# Surrogate-model predictions for possibly hypothetical materials (not calculations)

| Formula | Theory | Remark | Ideal work of separation (W_sep) [J m⁻²] |
|---|---|---|---|
| HgI2 (001) on a ZnSiN2 (100) substrate | ML-r²SCAN+rVV10 | this method failed a lab check | 0.40 |
| PbS (100) on a Sc4C3 (110) substrate | ML-r²SCAN+rVV10 | this method failed a lab check | 1.95 |
| F-43m CuBr(110) on Cmce P(010) | ML-r²SCAN+rVV10 | this method failed a lab check | 0.30 |
| Fe3Si (110) on a PbZrO3 (001) substrate | ML-r²SCAN+rVV10 | this method failed a lab check | 1.54 |